Estimates for ideal, clean interfaces

compound, method, W_sep [J m⁻²]
Im-3m W (100) deposited on P4132 Nb3Al2C (100), ML-r2SCAN+rVV10, 5.87
Fd-3m Bi2Ru2O7 (110) deposited on R32 Ni3Se2 (11-20), ML-r2SCAN+rVV10, 2.33